Task: estimate the ML-r²SCAN+rVV10 result for amorphous Ga2O3–SiO2–Al2O3 (39.7 mol% Ga2O3, 41.3 mol% SiO2, 19 mol% Al2O3) (remark: a learned potential made the glass).
Answer: elastic modulus (E) 99 GPa

Task: estimate the ML-r²SCAN+rVV10 result for K2ThI5Cl (I4mm).
Answer: effective mass of holes 1.1 m0

Q: What does ML-HSE06 + spin-orbit coupling give for the ZnS/Ga0.8125In0.1875As interface, (001) orientation, at the in-plane lattice constant of Al0.125Ga0.875P (remark: this method failed a lab check)?
A: The barrier height for holes going from ZnS to In0.1875Ga0.8125As is -1.8 eV.

Q: What does ML-RPBE give for Cu2CdGeTe4 (001) (I-4)?
A: The RPBE ΔE_ads(*H) is 0.8 eV.

Task: estimate the ML-hybrid DFT (HSE06) result for Sr2MnHfS5 (010) (Cmc21) (from the bulk band edges).
Answer: IP 6.8 eV

Q: What does ML-r²SCAN+rVV10 give for amorphous C65Si35 at 1.996 g/cm³ (remark: a learned potential made the glass)?
A: The elastic modulus (E) is 138 GPa.

Task: estimate the ML-DFT (r2SCAN) result for amorphous Hf0.69Mg0.13Si0.1Al0.08O1.22N0.41 (remark: a learned potential made the glass).
Answer: ε(0) 18

Q: What does ML-HSE06 + spin-orbit coupling give for In0.4375Ga0.5625As0.9375Sb0.0625/Si0.15625Ge0.84375 on GaAs(110) (remark: this method failed a lab check)?
A: The barrier height for holes going from In0.4375Ga0.5625As0.9375Sb0.0625 to Si0.15625Ge0.84375 is -0.1 eV.

Q: What does ML-DFT (r2SCAN) give for Sc3ZrAg2 (P4/mmm)?
A: The predicted energy gap is 0.0 eV.

Task: estimate the ML-r²SCAN+rVV10 result for neutral V_Zn in Zn5SeS4 (R3m) (Zn-rich).
Answer: formation energy 3.6 eV

Q: What does ML-DFT (PBEsol) give for TaNiSi (Pnma)?
A: The shear modulus of elasticity is 112 GPa.

Task: estimate the ML-r²SCAN+rVV10 result for 2L-TaOsSe4 (remark: this method failed a lab check).
Answer: work of separation W_sep 0.36 J/m²

Q: What does ML-DFT (r2SCAN) give for Rh3IrGe4 (Pm)?
A: The predicted energy gap is 0.0 eV.

Task: estimate the ML-r²SCAN+rVV10 result for P-3m1 MgBr2(0001) on R-3c Al2O3(01-12) (remark: this method failed a lab check).
Answer: W_sep 0.3 J/m²

Q: What does ML-DFT (r2SCAN) give for K2HgF6 (C2/m)?
A: The heat of formation is -2.0 eV atom⁻¹.

Task: estimate the ML-DFT (r2SCAN) result for Gd4Fe3Ge6 (001) (C2/m).
Answer: work function φ 3.6 eV

Task: estimate the ML-r²SCAN+rVV10 with HSE06 band edges result for the andalusite-structured Al2SiO5(001)–Bi(0001) interface.
Answer: n-type barrier height 3.5 eV

Q: What does ML-DFT (r2SCAN) give for Sn8Nb7O24(PO4) (Cm) (remark: without LO-TO splitting)?
A: The highest optical phonon frequency at Γ is 977 cm^-1.

Task: estimate the ML-DFT (r2SCAN) result for a dilute Co solute in indium (Fd-3m).
Answer: enthalpy of dissolution of the solute from its elemental form 1.6 eV

Task: estimate the ML-DFT (r2SCAN) result for Y10Co9Si9B (001) (C2).
Answer: work function φ 2.8 eV

Task: estimate the ML-DFT (r2SCAN) result for V and Al on each other's sites in VIr6Al5 (Immm) (charge: 0).
Answer: energy cost of swapping two nearby atoms 0.5 eV

Task: estimate the ML model of the study of adsorption in HSE06+D4 (starting from r²SCAN's structures) result for the (11-20) surface of Sc3Rh4Pt (R-3m).
Answer: adsorption energy ΔE_H calculated with HSE06+D4 -1.1 eV

Task: estimate the ML-r²SCAN+rVV10 result for VHg3Te3Se2S6 (Amm2).
Answer: predicted energy gap 0.3 eV

Task: estimate the ML-DFT (r2SCAN) result for Pt in contact with H-terminated diamond(111).
Answer: interface energy E_int 0.7 J/m²

Q: What does ML-r²SCAN+rVV10 give for Ba2Ag3ZnAs4 (P-4m2)?
A: The plasma frequency is 4.2 eV.

Task: estimate the ML-DFT (r2SCAN) result for the (100) surface of ZnSnSiO5 (P21/c).
Answer: surface energy per unit area 1.0 J/m²

Q: What does ML-r²SCAN+U give for Ca6Mn2V9S24O3 (P-1) (at 300 K)?
A: The phonon thermal conductivity of the isotopically pure crystal is 1.8 W/m·K.

Task: estimate the ML-DFT (r2SCAN) result for a-Al2O3 with a crystalline Ni3Hf overlayer (remark: a learned potential made the glass; this method failed a lab check).
Answer: effective metal work function 4.1 eV

Task: estimate the ML-DD-RSH-CAM result for Zn_Ca in anti-Ruddlesden–Popper Ca4Bi2O (remark: further charges may be stable).
Answer: E(−1/0) - E_VBM 1.3 eV

Q: What does ML-DFT (r2SCAN) give for YCa2Ac4O8(AcO3) (Pna21)?
A: The predicted energy gap is 3.8 eV.

Q: What does ML-DFT (r2SCAN) give for amorphous Al2O3-La2O3-Sc2O3-Y2O3 (molar ratio 82:8:6:4) (remark: a learned potential made the glass)?
A: The ΔE_form is -3.2 eV atom⁻¹.

Task: estimate the ML-DFT (r2SCAN) result for Ra6Ca3Si8P18 (P-4).
Answer: shear modulus of elasticity 31 GPa